Within ML-HSE06, a Ba2ZrS4(010) slab (No. 62) (from the bulk band edges) is found to have an ionisation energy of 6.29 eV.
PtSn4 on ZnO(000-1) was studied in ML-r2SCAN with HSE06 band edges (remark: this method failed a lab check), where its Schottky barrier height for electrons equals 0.23 eV.